Approximate values from a learned model for possibly hypothetical materials (not first-principles results).

## MnSn3Te8Pb4 [Pmc2_1]
ML-r2SCAN+rVV10 results
shear modulus G: 17.5 GPa

## SiGe(110)/AgInSe2(110) interface
ML-r2SCAN+rVV10 results
remark: this method failed a lab check
ideal work of separation: 1.42 J/m²

## V [Pm-3n], dilute-limit Al incorporation
ML-r²SCAN results
E_sol relative to the pure solute element: -0.69 eV

## Na4MgSi2Se6 [C2]
ML-HSE results
ε_∞: 4.61

## BiAl2Sb3 [Cc], (010) slab
ML-r²SCAN results
ionization potential: 4.81 eV

## Nb on a β-Ga2O3(001) substrate
ML-r²SCAN results
specific interface energy γ_i: -1.23 J/m²

## BeCu2GeTeSe5 [Fdd2], at 300 K
ML-r²SCAN results
isotopically pure lattice thermal conductivity: 2.29 W/m-K

## CdAlPSe [R3m]
ML-DFT-LDA results
bulk modulus B_0: 72 GPa

## MnCo5Al4 [P4/mmm], (110) surface
ML-r²SCAN results
surface energy γ: 2.34 J/m²

## KTlIn2TeSe3 [I222]
ML-r2SCAN+rVV10 results
electron effective mass m*: 0.53 m0

## ordered ZnSn0.5Si0.5As2 [I-4], phosphorus substituting for silicon (PSi)
ML-HSE results
remark: further charges may be stable
(1+/0) thermodynamic transition level above the valence band edge: 1.20 eV

## BaTiTeO6 [P-6c2], potassium substituting for barium (KBa), in the growth that favours it most
ML-r2SCAN with HSE06 band edges results
remark: further charges may be stable
ΔH_f (E_F = E_VBM + E_g/2): 0.90 eV